crystal	method	result
junction between Si0.1875Ga0.78125Sn0.03125 and Ge grown on AlAs0.1875P0.8125(110)	ML-HSE06 with spin–orbit coupling	estimated band gap of Ge 0.527 eV
junction between In0.0625Al0.0625Ga0.875N and Al0.625In0.375N grown on AlN(10−10)	ML-HSE06 with spin–orbit coupling	estimated band gap of In0.375Al0.625N 2.63 eV